Predictions of a model fitted to DFT for materials that may not exist (not calculations):

Within ML-r²SCAN, Ba2In3Co2Rh3 in I4 is found to have a bulk elastic modulus of 68 GPa.
Within ML-r²SCAN, Hf4AuZn3 in #47 is found to have a plasma energy ħω_p of 3.42 eV.
Within ML-B3LYP, V4SiSe8 in #160 is found to have a static k value of 13.3.
CaIn2Se4 in #82 was studied in ML-r²SCAN, with HSE06's ε∞, where its static k value equals 10.2.
Within ML-r²SCAN, La2Ni3/CdZnTe2 (110) is found to have an interfacial energy of -1.35 J m-2.
Within ML-GGA-PBEsol, a (010)-oriented TiCrB4 surface in #65 is found to have a surface energy σ of 3.00 J m-2.
Within ML-r²SCAN, the (11-1) surface of KTiBeCuSe3S2 in P-1 is found to have an E_vac − E_VBM of 4.98 eV.
an AlGaSb (Al content 6.25%)/InAsP (P content 37.5%) heterostructure on a (001) InP substrate was studied in ML-HSE06 with spin–orbit coupling (remark: this method failed a lab check), where its CBO (InAs0.625P0.375 relative to Al0.0625Ga0.9375Sb) equals -0.85 eV.
a (10-10)-oriented Sc2SnC MAX phase surface was studied in ML-GGA-PBEsol, where its work function equals 3.53 eV.
Within ML-r²SCAN, NbCr2/InP (001) is found to have an interfacial energy of 0.14 J m-2.
Hf3C2 in #167 was studied in ML-r²SCAN, from the Fermi surface, where its mean plasma frequency equals 3.30 eV.
Cd2In2GeTe3 in #114 was studied in ML-HSE, where its optical dielectric constant equals 9.8.
Within ML-HSE, Mg3Po2MoPb2O12 in #2 (remark: without LO-TO splitting) is found to have a highest-frequency Γ mode without LO–TO splitting of 852 1/cm.
NiSi2 (111)/Zn2SnO4 (001) [spinel (100)] was studied in ML-r²SCAN+rVV10 with HSE06 band edges (remark: this method failed a lab check), where its n-type barrier height equals -0.08 eV.
Within ML-r²SCAN+rVV10 with HSE06 band edges, PtCoO2 (0001)/ScAlCO (01-12) (remark: this method failed a lab check) is found to have an n-type barrier height of 0.94 eV.
Zr2Zn2GaAl in #187 was studied in ML-r²SCAN, where its estimated E_gap equals 0.00 eV.